In0.8125Ga0.1875As0.9375P0.0625/Al0.3125Ga0.6875As0.625Sb0.375 on GaAs(001)
functional: ML-HSE06 + spin-orbit coupling
remark: this method failed a lab check
valence band lineup (In₀.₈₁₂₅Ga₀.₁₈₇₅As₀.₉₃₇₅P₀.₀₆₂₅ measured from Al₀.₃₁₂₅Ga₀.₆₈₇₅As₀.₆₂₅Sb₀.₃₇₅): -0.16 eV

In₀.₄₃₇₅Al₀.₄₃₇₅Ga₀.₁₂₅As/In₀.₀₆₂₅Al₀.₉₃₇₅As₀.₂₅Sb₀.₇₅ heterostructure, (001) orientation, at the in-plane lattice constant of GaAs
functional: ML-HSE06 + spin-orbit coupling
remark: this method failed a lab check
valence band lineup (In₀.₄₃₇₅Al₀.₄₃₇₅Ga₀.₁₂₅As measured from In₀.₀₆₂₅Al₀.₉₃₇₅As₀.₂₅Sb₀.₇₅): -0.68 eV

In₀.₃₇₅Ga₀.₆₂₅As/In₀.₂₅Al₀.₇₅As heterostructure, (001) orientation, at the in-plane lattice constant of GaAs
functional: ML-HSE06 + spin-orbit coupling
remark: this method failed a lab check
valence band lineup (In₀.₃₇₅Ga₀.₆₂₅As measured from In₀.₂₅Al₀.₇₅As): 0.46 eV

InAs₀.₂₅Sb₀.₇₅/Zn₀.₄₃₇₅Cd₀.₅₆₂₅S heterostructure, (001) orientation, at the in-plane lattice constant of Al₀.₈₁₂₅Ga₀.₁₈₇₅P
functional: ML-HSE06 + spin-orbit coupling
remark: this method failed a lab check
valence band lineup (InAs₀.₂₅Sb₀.₇₅ measured from Zn₀.₄₃₇₅Cd₀.₅₆₂₅S): 2.54 eV

GaAs0.4375Sb0.5625/ZnSe on AlAs(110)
functional: ML-HSE06 + spin-orbit coupling
remark: this method failed a lab check
valence band lineup (GaAs₀.₄₃₇₅Sb₀.₅₆₂₅ measured from ZnSe): 1.70 eV

Si₀.₀₆₂₅Ge₀.₉₃₇₅/Si₀.₄₃₇₅Ge₀.₅₆₂₅ heterostructure, (001) orientation, at the in-plane lattice constant of Si₀.₁₈₇₅Ge₀.₈₁₂₅
functional: ML-HSE06 + spin-orbit coupling
remark: this method failed a lab check
valence band lineup (Si₀.₀₆₂₅Ge₀.₉₃₇₅ measured from Si₀.₄₃₇₅Ge₀.₅₆₂₅): 0.28 eV

Al0.8125Ga0.1875N/In0.125Ga0.875N on In0.25Al0.75N(10−10)
functional: ML-HSE06 + spin-orbit coupling
remark: this method failed a lab check
valence band lineup (Al₀.₈₁₂₅Ga₀.₁₈₇₅N measured from In₀.₁₂₅Ga₀.₈₇₅N): -0.61 eV

Al0.5625Ga0.4375Sb/CdS0.625Te0.375 on InSb(001)
functional: ML-HSE06 + spin-orbit coupling
remark: this method failed a lab check
valence band lineup (Al₀.₅₆₂₅Ga₀.₄₃₇₅Sb measured from CdS₀.₆₂₅Te₀.₃₇₅): 0.80 eV

Al₀.₆₂₅Ga₀.₃₇₅As/GaAs₀.₆₈₇₅P₀.₃₁₂₅ heterostructure, (110) orientation, at the in-plane lattice constant of InAs
functional: ML-HSE06 + spin-orbit coupling
remark: this method failed a lab check
valence band lineup (Al₀.₆₂₅Ga₀.₃₇₅As measured from GaAs₀.₆₈₇₅P₀.₃₁₂₅): -0.26 eV

GaP₀.₃₇₅Sb₀.₆₂₅/GaAs₀.₃₁₂₅P₀.₆₈₇₅ heterostructure, (001) orientation, at the in-plane lattice constant of AlP₀.₆₂₅Sb₀.₃₇₅
functional: ML-HSE06 + spin-orbit coupling
remark: this method failed a lab check
valence band lineup (GaP₀.₃₇₅Sb₀.₆₂₅ measured from GaAs₀.₃₁₂₅P₀.₆₈₇₅): 0.64 eV

In₀.₉₃₇₅Ga₀.₀₆₂₅As/In₀.₄₃₇₅Al₀.₅₆₂₅As₀.₈₇₅Sb₀.₁₂₅ heterostructure, (001) orientation, at the in-plane lattice constant of InP
functional: ML-HSE06 + spin-orbit coupling
remark: this method failed a lab check
valence band lineup (In₀.₉₃₇₅Ga₀.₀₆₂₅As measured from In₀.₄₃₇₅Al₀.₅₆₂₅As₀.₈₇₅Sb₀.₁₂₅): 0.23 eV

Al₀.₁₂₅Ga₀.₈₇₅Sb/In₀.₆₂₅Al₀.₃₇₅As₀.₆₂₅P₀.₃₇₅ heterostructure, (001) orientation, at the in-plane lattice constant of InP
functional: ML-HSE06 + spin-orbit coupling
remark: this method failed a lab check
valence band lineup (Al₀.₁₂₅Ga₀.₈₇₅Sb measured from In₀.₆₂₅Al₀.₃₇₅As₀.₆₂₅P₀.₃₇₅): 1.13 eV

In0.0625Ga0.9375As0.5P0.5/MgS0.875Se0.125 on Si0.3125Ge0.6875(001)
functional: ML-HSE06 + spin-orbit coupling
remark: this method failed a lab check
valence band lineup (In₀.₀₆₂₅Ga₀.₉₃₇₅As₀.₅P₀.₅ measured from MgS₀.₈₇₅Se₀.₁₂₅): 2.17 eV

Hg₀.₂₅Zn₀.₇₅S₀.₉₃₇₅Te₀.₀₆₂₅/aluminum arsenide heterostructure, (110) orientation, at the in-plane lattice constant of Ge
functional: ML-HSE06 + spin-orbit coupling
remark: this method failed a lab check
valence band lineup (Hg₀.₂₅Zn₀.₇₅S₀.₉₃₇₅Te₀.₀₆₂₅ measured from AlAs): -0.55 eV

GaAs0.4375P0.5625/In0.1875Al0.625Ga0.1875As0.4375Sb0.5625 on InP(110)
functional: ML-HSE06 + spin-orbit coupling
remark: this method failed a lab check
valence band lineup (GaAs₀.₄₃₇₅P₀.₅₆₂₅ measured from In₀.₁₈₇₅Al₀.₆₂₅Ga₀.₁₈₇₅As₀.₄₃₇₅Sb₀.₅₆₂₅): -0.27 eV

gallium antimonide/Hg₀.₀₆₂₅Cd₀.₉₃₇₅Se heterostructure, (001) orientation, at the in-plane lattice constant of GaSb
functional: ML-HSE06 + spin-orbit coupling
remark: this method failed a lab check
valence band lineup (GaSb measured from Hg₀.₀₆₂₅Cd₀.₉₃₇₅Se): 1.35 eV